Machine-learning estimates, not calculations

| formula | method | remark | result |
|---|---|---|---|
| Al₅C₃N(0001)/GaSb(111)B stack | ML-estimated r2SCAN+rVV10 | - | separation work 0.6 J m⁻² |
| NiAl(110) on Al-ended Ti3AlC2(0001) (312 MAX structure) | ML-estimated r2SCAN+rVV10 | this method has passed no lab check, and failed one on pairs that react | ideal work of separation (W_sep) 2.8 J m⁻² |
| cubic GeTe(110)/Cu₂O(110) stack | ML-estimated r2SCAN+rVV10 | - | separation work 1.3 J m⁻² |
| HfSi₂(010)/NiGe(001) stack | ML-estimated r2SCAN+rVV10 | - | separation work 3 J m⁻² |
| Pm-3m RuAl(111) on F-43m AlAs(111)A | ML-estimated r2SCAN+rVV10 | this method failed a lab check: work of separation | separation work 4.2 J m⁻² |
| PdHg(110)/HfSe₃(001) stack | ML-estimated r2SCAN+rVV10 | this method failed a lab check: work of separation | separation work 0.8 J m⁻² |
| PdHg(101)/tetragonal YSi₂(103) stack | ML-estimated r2SCAN+rVV10 | - | separation work 2.1 J m⁻² |
| La(111)/BaO-terminated BaTiO₃(001) | ML-estimated r2SCAN+rVV10 | this method failed a lab check: a work of adhesion's change between two substrates | ideal work of separation (W_sep) 1 J m⁻² |